Machine-learning estimates

Ga2O3 (space group Pbcn), Cr on Ga's site by ML-HSE06 (remark: further charges may be stable) -> donor level (+1/0) above E_v 1.46 eV
Ag2Fe2S3Se (space group C2), iron monovacancy (V_Fe) by ML-HSE06 (remark: further charges may be stable) -> donor level (+1/0) above E_v 0.40 eV
GeTeS (space group P21/c), N on S's site by ML-r2SCAN+rVV10 with HSE06 band edges (remark: further charges may be stable) -> donor level (+1/0) above E_v 0.21 eV
CaSnGeO5 (space group C2/c), Ge on O's site by ML-r2SCAN with HSE06 band edges (remark: further charges may be stable) -> donor level (+1/0) above E_v 3.38 eV
Mg3HgS4 (space group Pmn21), In on Mg's site by ML-HSE06 (remark: further charges may be stable) -> donor level (+1/0) above E_v 2.99 eV
AsLi3O4 (space group P2/c), arsenic-site nitrogen (N_As) by ML-HSE06 (remark: further charges may be stable) -> donor level (+1/0) above E_v 1.53 eV
CuLaSTe (space group P2_1/c), lanthanum-site zirconium (Zr_La) by ML-HSE06 (remark: further charges may be stable) -> donor level (+1/0) above E_v 0.93 eV
Mg5GaAgSe10 (space group P21/m), Si on Ga's site by ML-HSE06 (remark: further charges may be stable) -> donor level (+1/0) above E_v 1.37 eV
In3Sc2Se6Y (space group C2/m), scandium-site manganese (Mn_Sc) by ML-HSE06 (remark: further charges may be stable) -> donor level (+1/0) above E_v 0.01 eV
C2H7MnO8P (space group P2_1/c), carbon interstitial (C_i) by ML-r2SCAN with HSE06 band edges (remark: further charges may be stable) -> donor level (+1/0) above E_v 2.11 eV
PFeO4 (space group I41/a), O vacancy by ML-DD-RSH-CAM (remark: further charges may be stable) -> donor level (+1/0) above E_v 3.30 eV
SrGa2O4 (space group P21/c), Dy on Sr's site by ML-r2SCAN with HSE06 band edges (remark: further charges may be stable; 4f levels left out) -> donor level (+1/0) above E_v 4.66 eV